Properties predicted by machine learning for real and hypothetical materials:

Crystal, Symmetry, Functional, Hole effective mass [m_e]
monoclinic C6H14Cl2N8Cd, #14, ML-r2SCAN+rVV10, 6.4